Properties predicted by machine learning for materials that may not exist:

Crystal  Symmetry  Case  Method  Remark  Result
ordered Mg0.5Cd0.5O  Cm, #8  Cd-site Na, growth conditions most conducive to defect formation  ML-r2SCAN with HSE06 band edges  further charges may be stable  formation energy with Fermi level in mid gap 1.17 eV
CaTe2O5  P21/c, #14  O-site S, growth conditions most conducive to defect formation  ML-r2SCAN with HSE06 band edges  further charges may be stable  formation energy with Fermi level in mid gap 2.76 eV
Ti(CO3)(OH)  P-1, #2  O-site Cl, growth conditions most conducive to defect formation  ML-r2SCAN with HSE06 band edges  further charges may be stable  formation energy with Fermi level in mid gap 1.35 eV
Li3AgSiO4  I41/a, #88  O vacancy, growth conditions most conducive to defect formation  ML-r2SCAN with HSE06 band edges  further charges may be stable  formation energy with Fermi level in mid gap 3.40 eV
ZnSr2GeS4  Pmn21, #31  Mg in an interstitial position  an ML model of the study of a defect (r2SCAN, against HSE06's band edges)  further charges may be stable  defect's formation energy in mid-gap, under the growth that favours it 2.47 eV
GaAgSiS4  I-4, #82  Ga-site Na, growth conditions most conducive to defect formation  ML-r2SCAN with HSE06 band edges  further charges may be stable  formation energy with Fermi level in mid gap 1.29 eV
SrS3 (strontium trisulfide)  Aea2, #41  S-site As, growth conditions most conducive to defect formation  ML-r2SCAN+rVV10 with HSE06 band edges  further charges may be stable  formation energy with Fermi level in mid gap 0.63 eV
RaLi4P2  R-3m, #166  P-site As, growth conditions most conducive to defect formation  ML-r2SCAN with HSE06 band edges  further charges may be stable  formation energy with Fermi level in mid gap 0.03 eV
ReRb3O5  P2/c, #13  O-site F, growth conditions most conducive to defect formation  ML-r2SCAN with HSE06 band edges  further charges may be stable  formation energy with Fermi level in mid gap -0.25 eV
Ga4ScY3O12  Ia-3, #206  O antisite on the Sc site, growth conditions most conducive to defect formation  ML-r2SCAN with HSE06 band edges  further charges may be stable  formation energy with Fermi level in mid gap 4.76 eV
ordered Mg0.5Cd0.5Se  P-4m2, #115  Se-site Bi  an ML model of the study of a defect (r2SCAN+rVV10, against HSE06's band edges)  further charges may be stable  defect's formation energy in mid-gap, under the growth that favours it 1.94 eV
BeHgS2  Pna21, #33  S-site Br, growth conditions most conducive to defect formation  ML-r2SCAN with HSE06 band edges  further charges may be stable  formation energy with Fermi level in mid gap 0.57 eV
LaCaSiPS6  R3, #146  S vacancy, growth conditions most conducive to defect formation  ML-r2SCAN+rVV10 with HSE06 band edges  further charges may be stable  formation energy with Fermi level in mid gap 1.80 eV
LaAsS4  I41/acd, #142  La-site Zr, growth conditions most conducive to defect formation  ML-r2SCAN+rVV10 with HSE06 band edges  further charges may be stable  formation energy with Fermi level in mid gap 1.08 eV
TaVO5  P21/c  F on O's site, in the growth that favours it most  ML-r2SCAN with HSE06 band edges  further charges may be stable  formation energy with Fermi level in mid gap -0.91 eV
CdCuAgSiSe4  I-4, #82  Ag antisite on the Cd site, growth conditions most conducive to defect formation  ML-r2SCAN with HSE06 band edges  further charges may be stable  formation energy with Fermi level in mid gap 0.17 eV
BaTeO3 (barium tellurite)  P21/m, #11  O-site N, growth conditions most conducive to defect formation  ML-r2SCAN with HSE06 band edges  further charges may be stable  formation energy with Fermi level in mid gap 3.48 eV
Y2(CO3)3  I213  Cl on O's site, in the growth that favours it most  ML-r2SCAN with HSE06 band edges  further charges may be stable  formation energy with Fermi level in mid gap 2.16 eV
AlGaCu2Te4  I-4, #82  Al-site La, growth conditions most conducive to defect formation  ML-r2SCAN+rVV10 with HSE06 band edges  further charges may be stable  formation energy with Fermi level in mid gap 2.08 eV
K5P3O10  C2/c, #15  O-site F, growth conditions most conducive to defect formation  ML-r2SCAN with HSE06 band edges  further charges may be stable  formation energy with Fermi level in mid gap 0.71 eV
ZnCdSi2P4  I-4, #82  Co in an interstitial position  an ML model of the study of a defect (r2SCAN, against HSE06's band edges)  further charges may be stable  defect's formation energy in mid-gap, under the growth that favours it 2.47 eV
RuBi2Sc3Ca2O13  C2/c, #15  native Ru interstitial  an ML model of the study of a defect (r2SCAN, against HSE06's band edges)  further charges may be stable  defect's formation energy in mid-gap, under the growth that favours it 2.88 eV
Sr2MgAsP  Cmc21  P on Sr's site, in the growth that favours it most  ML-r2SCAN+rVV10 with HSE06 band edges  further charges may be stable  formation energy with Fermi level in mid gap 2.64 eV
Cs2UO9P2  Pmmn, #59  U-site Ta, growth conditions most conducive to defect formation  ML-r2SCAN with HSE06 band edges  further charges may be stable  formation energy with Fermi level in mid gap 1.85 eV